# Predictions of a model fitted to DFT for possibly hypothetical materials

Calculations on CaBa2B2As4 in #12 with ML-r²SCAN+rVV10 yield an E_ZPE of 40 meV/atom. With ML-r²SCAN+rVV10, we obtain for ordered CsBr0.4Cl0.6 in #12 a predicted SOC-corrected band gap of 4.9 eV. Calculations on Ce6ZnSi2 in P-62m with ML-revTPSS yield a density of states at the Fermi level of 1.7 per eV per atom. Calculations on Ti4BiN2S in #187 with ML-r²SCAN yield a density of states at the Fermi level of 0.56 per eV per atom.